Estimates for ideal, clean interfaces

NaBr (100) [Fm-3m] covered by AuSn (10-11) [P6_3/mmc] by ML-r2SCAN+rVV10 (remark: this method failed a lab check: work of separation) => ideal work of separation (W_sep) 0.4 J/m²